Estimates, from a fitted model

# ML-estimated lattice constant a [ångströms]; ML-estimated atomic volume [Å³]; ML-estimated Debye θ [K]; ML-estimated enthalpy of formation [eV per atom]
P6222 VMoSn4: 7.04 19.9 290 -0.09
R-3 Mn0.1Co2.9TeO6: 7.01 10.9 460 -1.36
hexagonal FeBa6Sb2 (P-62m, hexagonal): 9.29 40 140 -0.62
Fm-3m Mn2SnV: 5.779 15.0 350 -0.16
tetragonal Cu2Ge2Y (I4/mmm, tetragonal): 4.035 16.7 370 -0.53
cubic CuCr1.59Ti0.41Se4 (Fd-3m, cubic): 10.37 19.9 250 -0.72
hexagonal Zr5GeRh3 (P6_3/mcm, hexagonal): 8.71 18.4 290 -0.85
cubic Y3BO (Pm-3m, cubic): 4.558 18.9 400 -1.50
I4/mmm EuGdBi: 4.623 33 170 -0.94
cubic Tl3NbSe4 (I-43m, cubic): 7.92 30 120 -0.58
I4/mcm LaYb4Co3: 9.03 24 160 -0.14
P4/nbm CaAg2Hg2O4: 7.06 16.4 180 -0.97
hexagonal Cd0.93Ag0.07 (P6_3/mmc, hexagonal): 6.87 21 170 -0.01
cubic YPbAu0.85Pt0.15 (F-43m, cubic): 7.47 25 210 -0.76
R-3m Cs2Zr3OF12: 8.09 15.6 260 -3.84
cubic PdSnPr4 (F-43m, cubic): 10.86 30 170 -0.65